Task: estimate the ML-r2SCAN result for BaPtZn2Ge (I4mm, #107).
Answer: ε2 at 1.5 eV excluding the intraband (Drude) term 22.0